Compound	Theory	Remark	Work of separation [J/m^2]
R-3m Bi3Se4(0001) on P21/c As2Se3(010)	ML-r2SCAN+rVV10	this method failed a lab check	0.3
film of NaMgF₃(010) on ZrSe₂(0001)	ML-r2SCAN+rVV10	this method failed a lab check	0.3
I41md TaP(101) on Cmcm InBr(010), fit 2	ML-r2SCAN+rVV10	this method failed a lab check	1.0
F-43m CdSe(110) on R-3m KTbS2(10-14)	ML-r2SCAN+rVV10	this method failed a lab check	0.5
Fm-3m HfN(100) on I4/mmm Mn2Au(001), fit 2	ML-r2SCAN+rVV10	this method failed a lab check	2.4
film of BaAgP(0001) on AlF₃(01-12), coincidence cell 2	ML-r2SCAN+rVV10	this method failed a lab check	0.5
film of TlAlF₄(001) on CdCN₂(01-12)	ML-r2SCAN+rVV10	this method failed a lab check	0.3
film of TaN(10-11) [P-6m2] on orthorhombic BaTiO₃(100)	ML-r2SCAN+rVV10	this method failed a lab check	3.4
film of NbIr(101) on SiC₂N₄(100)	ML-r2SCAN+rVV10	this method failed a lab check	2.1
Fm-3m Al(110) on P4/ncc Sr3SiO5(101)	ML-r2SCAN+rVV10	this method failed a lab check	1.4
film of KLaO₂(10-14) on YCuO₂(10-10)	ML-r2SCAN+rVV10	this method failed a lab check	0.8
film of Ag(111) on Li₂O(111)	ML-r2SCAN+rVV10	this method failed a lab check	0.5
film of CsCl(100) on NbTe₄(110)	ML-r2SCAN+rVV10	this method failed a lab check	0.2
Fm-3m YSe(100) on P3221 SiO2(10-10)	ML-r2SCAN+rVV10	this method failed a lab check	2.3
film of AgScSe₂(10-10) on ZnSe(111)B, coincidence cell 2	ML-r2SCAN+rVV10	this method failed a lab check	0.8
film of Pt(111) on CaMg₂N₂(0001)	ML-r2SCAN+rVV10	this method failed a lab check	1.9